Properties predicted by machine learning for materials that may not exist (not first-principles results)

| formula | space group | method | birefringence value (Δn) at λ = 589 nm |
|---|---|---|---|
| MnGa$_2$Br$_4$Cl$_4$ | C2/m | ML-r2SCAN+U+rVV10 shifted to the HSE06 gap | 0.085 |